Machine-learning estimates, not calculations

Compound	Space group	System	Method	Remark	Result
ferroelectric orthorhombic hafnium dioxide	-	Sn_Hf-Lu_Hf pair	ML-predicted HSE06	shallow levels aren't counted	transition level above valence band (-1/-3) 4.79 eV
4H-SiC	P63mc	F on C's site next to Mg on Si's site	ML-HSE06	shallow levels aren't counted	transition level above valence band (0/-1) 1.88 eV